Estimates, from a fitted model

For each compound: ML-estimated ionization energy [eV]; ML-estimated Vickers hardness H_V [GPa]; ML-estimated ΔH_f [eV atom⁻¹]; ML-estimated volume per atom [Å³]; ML-estimated dielectric constant
H5PbCa2SClN6 5.91 1.45 -0.48 12.9 11.3
CuCON 6.33 2.33 -0.30 14.0 4.83
Hg0.15Zn0.85Te (mercury zinc telluride) 5.73 1.16 -0.52 29 11.3
Sn3As4 5.13 1.74 -0.10 25 31.5
GeH5CBr3N2 6.48 1.14 -0.42 16.7 4.83
Rb0.05Na0.95Cl (rubidium sodium chloride) (Fm-3m) 8.09 0.185 -2.14 23 5.7
AgI0.7Br0.3 6.42 0.300 -0.35 31 7.6
SnH5CI2.85F0.15N2 5.45 1.10 -0.31 21 7.3